Surrogate-model predictions

With ML-predicted DFT-HSE06, we obtain for a defect pair of a La-for-Hf substitution and interstitial O (La_Hf–O_i) in HfO2 (space group Pca21) (remark: shallow levels aren't counted) a transition level (+1/-1) above Ev of 1.2 eV. Calculations on Co on C's site next to Ge on C's site in 3C-SiC (space group F-43m) with ML-DFT-HSE06 (remark: shallow levels aren't counted) yield a double donor level (+2/+1) above Ev of 0.64 eV.